## tetragonal Ni2ZnWO6 (#87)
ML-HSE06 results
refractive index: 2.20

## triclinic Mo2OF8 (#1)
ML-HSE06 results
refractive index: 1.72

## Gd5Y11O24 (P1)
ML-HSE06 results
refractive index: 1.90

## monoclinic NbBiO4 (#7)
ML-r2SCANh, of the electrons alone, at long wavelengths results
refractive index: 2.33

## monoclinic Li2BaMo2O8 (#15)
ML-HSE06 results
refractive index: 1.72

## rhombohedral cadmium metastannate (CdSnO3) (#161)
ML-r2SCAN, of the electrons alone, at long wavelengths results
refractive index: 2.13

## tetragonal CaLaMgSbO6 (#123)
ML-HSE06, on the structure from r2SCAN+U, of the electrons alone, at long wavelengths results
refractive index: 1.93

## CsFeF4 (P4/mbm)
ML-HSE06 results
refractive index: 1.555

## MgAu2C2 (Pnnm)
ML-HSE06 results
refractive index: 2.86

## orthorhombic Sr2CoGaO5 (#36)
ML-r2SCAN+U and HSE06 results
refractive index: 2.01

## orthorhombic BaBe2Ti2O7 (#31)
ML-HSE06 results
refractive index: 2.02

## Zr2OF8 (P1)
ML-HSE06 results
refractive index: 1.503

## monoclinic SrAu4ThN6 (#8)
ML-PBEsol, of the electrons alone, at long wavelengths results
refractive index: 3.11

## cubic Sb4SiSe8 (#216)
ML-HSE06 results
refractive index: 3.39

## tetragonal CaSiP2 (#122)
ML-HSEsol, of the electrons alone, at long wavelengths results
refractive index: 2.86

## monoclinic Sr2ZnO3 (#15)
ML-HSE06 results
refractive index: 1.88

## triclinic La8MnV2Se6O13 (#2)
ML-r2SCAN and HSE06 results
refractive index: 2.53

## monoclinic Rb3VO3S (#11)
ML-r2SCAN and HSE06 results
refractive index: 1.68

## monoclinic NaGeTeO6 (#15)
ML-HSE06 results
refractive index: 1.78

## monoclinic Cu3In2(VO4)4 (#14)
ML-HSE06 results
refractive index: 2.02

## BaSn2O5 (I-4m2)
ML-r2SCAN, of the electrons alone, at long wavelengths results
refractive index: 1.96

## monoclinic SrHfGeO5 (#15)
ML-PBE0, of the electrons alone, at long wavelengths results
refractive index: 1.82

## orthorhombic CoMn2O6 (#64)
ML-r2SCAN+U and HSE06 results
refractive index: 2.60

## tetragonal CaZn3Fe8O16 (#122)
ML-HSE06 results
refractive index: 2.17

## NaCa2AlTe4 (Pmn21)
ML-r2SCAN, of the electrons alone, at long wavelengths results
refractive index: 2.26

## orthorhombic GaPaO4 (#74)
ML-HSE06 results
refractive index: 2.04

## tetragonal ordered Mg0.5Zn0.5Se (#122)
ML-HSE06 results
refractive index: 2.24

## monoclinic rubidium tetratitanate (Rb2Ti4O9) (#12)
ML-HSE06, of the electrons alone, at long wavelengths results
refractive index: 1.94

## monoclinic Ca3CrO6 (#14)
ML-HSE06 results
refractive index: 2.35

## monoclinic FrNa4H2BrO4 (#11)
ML-HSE06 results
refractive index: 1.591

## triclinic BaY2(TiO3)4 (#2)
ML-r2SCANh, of the electrons alone, at long wavelengths results
refractive index: 2.08

## rhombohedral Ra3MgTa2Al9O21 (#166)
ML-r²SCAN results
refractive index: 1.94